Estimates from a network trained on simulations for materials that may not exist (not simulated directly)

Compound  Space group  Theory  Remark  Result
rhombohedral dilanthanum trisulfide  R-3c, No. 167  ML-HSE06  -  high-frequency dielectric constant 5.19
HfSi(111)/W(110) interface  -  ML-r2SCAN+rVV10  this method failed a lab check  interface separation energy 4.38 J/m²